Machine-learning estimates, not calculations

| crystal | space group | case | functional | remark | result |
|---|---|---|---|---|---|
| polar orthorhombic hafnium oxide | Pca2_1 | complex of a Cu interstitial and a Lu dopant on a Hf site | ML-predicted hybrid DFT (HSE06) | shallow levels aren't counted | transition level above valence band (+2/+1) 0.68 eV |
| diamond cubic silicon | Fd-3m | complex of Mg on a lattice site and Au on a lattice site | surrogate hybrid DFT (HSE06) | - | binding energy (positive if they attract) (Au_Si(0) + Mg_Si(-1) → Au_Si–Mg_Si(-1)) 1.98 eV |
| alpha-quartz silica | P3_221 | complex of a Na interstitial and a H interstitial | ML-hybrid DFT (HSE06) | - | binding energy (positive if they attract) (Fermi level at the valence band's top) -1.13 eV |
| 2H-MoS2 | P63/mmc | W on Mo's site next to interstitial Ni | surrogate hybrid DFT (HSE06) | - | binding energy (positive if they attract) (W_Mo(0) + Ni_i(+1) → W_Mo–Ni_i(+1)) -0.06 eV |
| sapphire (alumina) | - | complex of a Li interstitial and a Ge dopant on an Al site | ML-estimated hybrid DFT (HSE06) | shallow levels aren't counted | transition level below conduction band (-1/-2) 0.97 eV |
| 4H-SiC | P63mc | Zn on Si's site next to interstitial Ni | ML-estimated hybrid DFT (HSE06) | - | binding energy (positive if they attract) (Fermi level at the valence band's top) 1.31 eV |
| monoclinic gallium oxide | - | complex of a Mo dopant on a Ga site and a Mo dopant on a Ga site | surrogate hybrid DFT (HSE06) | - | binding energy (positive if they attract) (Mo_Ga(0) + Mo_Ga(0) → Mo_Ga–Mo_Ga(0)) 0.19 eV |
| α-gallium nitride | - | complex of a F interstitial and a Na dopant on a Ga site | estimated hybrid DFT (HSE06) | - | binding energy (positive if they attract) (Na_Ga(-1) + F_i(0) → Na_Ga–F_i(-1)) 1.72 eV |